| Formula | Symmetry | Method | Enthalpy of formation [eV per atom] |
|---|---|---|---|
| Zr3SiH | Cmcm | ML-r²SCAN | -0.71 |
| IO₄Zr | P2₁/m | ML-r2SCAN+rVV10 | -1.98 |